These calculated values have been blurred a little, so none is exact.

For the binding energy of the solute-vacancy pair (positive when bound) of Zn migration by the vacancy mechanism in Ru (P63/mmc, hcp, on Ru's site, paired with a vacancy of Ru), approximate r2SCAN yields about 0.3 eV.
The approximate r2SCAN (Ansatz, on VASP's structure) n-SBH change for the Ga-doped a-Ti₀.₅₀Si₀.₅₀/Si contact (sample 26, dopant on Si site 1 in plane 3, with 4 Si neighbors) is about 0.13 eV.
Here the acceptor ionization energy (0/-) for the complex formed by a substitutional Sc impurity at the Zr site and a substitutional Ca impurity at the Zr site (ScZr–CaZr) in monoclinic zirconium oxide (remark: the host may rearrange around Ca_Zr–Sc_Zr(0); the host may rearrange around Ca_Zr–Sc_Zr(-1)) is given by approximate PBE0 as 1.13 eV.
We consider vacancy-mediated Ta diffusion on the Ru sublattice in Ru (ruthenium metal), for which the approximate r2SCAN highest transition state energy for dopant hopping is 0.58 eV.
For the n-SBH change of substitutional Al on Si site 3 (1 Ti and 4 Si neighbors) in layer 2 of the a-Ti₀.₅₀Si₀.₅₀/Si interface (sample 7), approximate r2SCAN (Ansatz, on VASP's structure) yields 0.11 eV.
Within approximate r2SCAN, the ΔE relative to the closest pair (lowest found, q = -2, d = 4.45 Å) for Lu on Hf's site next to N on O's site in monoclinic HfO2 (P21/c) comes to about -0.3 eV.
Note on an O-site vacancy (VO) in alpha-quartz germanium oxide (P3₁21): metastable E_CBM - E(2+/+) with approximate HSE06 is 2.0 eV.
Here the EF − Ev at the interface for the hexagonal CrSb(10-11)/tetragonal BaS₃(100) interface (remark: this method failed a lab check: a barrier's change between two metals on one substrate) is given by approximate r2SCAN+rVV10 with HSE06 band edges as about 1.5 eV.
For a system consisting of a Ca₃Co/a-HfO₂ stack (remark: a learned potential made the glass), the approximate r2SCAN unrelaxed W_sep is about 2.95 J/m2.
With approximate r2SCAN+rVV10, the work of separation W_sep for Cu(111) on a B-terminated TaB₂(0001) (aluminium diboride structure) substrate is 2.75 J/m2.
We consider Be incorporated on the Ga sublattice at the InAs-on-GaSb(001) interface (sheet concentration of 1.33×10¹⁴ atoms/cm²), for which the approximate r2SCAN energy to transfer the dopant from the GaSb interior to the interface is 0.0 eV.
The approximate HSE06 prediction for the ΔE (substituting for Si in Si₀.₅Ge₀.₅ atomic layer 2, relative to the main interface site) of B substituting for Ge or Si at the Si₀.₅Ge₀.₅/Si(110) heterointerface (sheet concentration of 1.19×10¹⁴ atoms/cm²) (remark: the alloy is an ordered stand-in) is 0.02 eV.
Within approximate HSE06, the E(+/0) - E_VBM for the complex formed by a substitutional Sc impurity at the Al site and a substitutional S impurity at the N site (ScAl–SN) in AlN (aluminium nitride) comes to about 4.90 eV.
For a system consisting of Be on Ga's site next to Mn on Ga's site in wurtzite GaN (P63mc), the approximate HSE06 binding energy Eb (energy cost of separating the pair) for EF at the CBM is -0.63 eV.
Turning to Ba on Hf's site next to N on O's site in monoclinic HfO2 (P21/c), the approximate r2SCAN ΔE relative to the closest pair (lowest found, q = -3, d = 4.36 Å) amounts to -0.3 eV.
For β-Al1.25In0.25Ga0.5O3/β-Al1.25Ga0.75O3 on β-Al1.25Ga0.75O3(001), the band offset CBM(β-Al₁.₂₅Ga₀.₇₅O₃) − CBM(β-Al₁.₂₅In₀.₂₅Ga₀.₅O₃) at the approximate dielectric-dependent hybrid + SOC level of theory is about 0.9 eV.
Checked the approximate r2SCAN ΔE relative to the closest pair (lowest found, q = 0, d = 3.81 Å) for the complex formed by a substitutional N impurity at the O site and a substitutional F impurity at the O site (NO–FO) in alpha-stannous oxide and got about -0.1 eV.
Entry for La migration by the interstitial mechanism in SiC (F-43m, 3C, charge +3): approximate HSE06 migration barrier for 3D percolation = about 3.45 eV.
